Estimates for ideal, clean interfaces

hexagonal Dy (10-10)/oP10-CrB4 (101) interface / ML-r²SCAN+rVV10 / work of separation (WoS): 3.7 J m⁻²
fcc Al (111)/fcc Co (100) interface / ML-r²SCAN+rVV10 / work of separation (WoS): 4.3 J m⁻²
hexagonal WN (0001)/monoclinic NbTe2 (20-1) interface / ML-r²SCAN+rVV10 / work of separation (WoS): 1.9 J m⁻²
cubic TbHg (111)/hexagonal Tc (0001) interface / ML-r²SCAN+rVV10 / work of separation (WoS): 3.3 J m⁻²